# Machine-learning estimates for possibly hypothetical materials

crystal, symmetry, method, "m*h,∥c [m₀]"
La2ZnSe4, Pnma, ML-r2SCAN+rVV10, 1.51
S3As2ZrO9, P-3m1, ML-r2SCAN+U, 2.55
Ag2Ga2Te3Se, Cm, ML-r2SCAN meta-GGA, 0.38
Rb2PaSBr5, I4mm, ML-r2SCAN+rVV10, 1.72
SrCo2O4, C2/c, ML-r2SCAN+U, 3.7
PdP2O6, C2/c, ML-r2SCAN meta-GGA, 3.1
Na3LuF6, P1, ML-r2SCAN meta-GGA, 21.6
Mg2SrIn2As4, C2/m, ML-r2SCAN+rVV10, 0.34
Ca23MgZr4O32, Cmmm, ML-r2SCAN meta-GGA, 3.1
Gd4Si2O7S3, I41/amd, ML-r2SCAN meta-GGA, 2.19
Ba3PtTe2, Immm, ML-r2SCAN+rVV10, 1.64
AgGeO2F, P4mm, ML-r2SCAN meta-GGA, 5.6
Al6Ga4Si4Ge6S35, C2/m, ML-r2SCAN meta-GGA, 5.1
BiMnSe2Br, Pnma, ML-r2SCAN+rVV10, 3.1
Ge19S22, Amm2, ML-r2SCAN meta-GGA, 2.10
SrMnCr2O8, P-3m1, ML-r2SCAN+U, 8.0
PrAgSeS, C2, ML-r2SCAN meta-GGA, 0.63
AgNi2ClO6, R3, ML-r2SCAN+U, 12.9
LaCrTeO6, P2, ML-r2SCAN+U, 12.7
K2RbBiF6, R3, ML-r2SCAN meta-GGA, 16.1
K3VO3S, R3c, ML-r2SCAN meta-GGA, 7.9
AgScSnS3, Pnma, ML-r2SCAN meta-GGA, 1.21
Sc2GeMoO8, I-4, ML-r2SCAN meta-GGA, 8.2
SrCoF4, I4/mcm, ML-r2SCAN+U, 19.2
MgCo8CuHg3Pd3F32, Amm2, ML-r2SCAN+U, 14.0
RbKSe, R3c, ML-r2SCAN+rVV10, 4.1
AuAlTeS, I212121, ML-r2SCAN meta-GGA, 0.88
Cs4HgP2, R-3m, ML-r2SCAN+rVV10, 1.30
Fr4KF5, I4, ML-r2SCAN meta-GGA, 5.0
Sr6H9I2Br, P-3m1, ML-r2SCAN meta-GGA, 2.37
Mg2YAsO6, R-3, ML-r2SCAN meta-GGA, 3.4
Ba7Na3Bi2Sb2P2, P21, ML-r2SCAN+rVV10, 2.40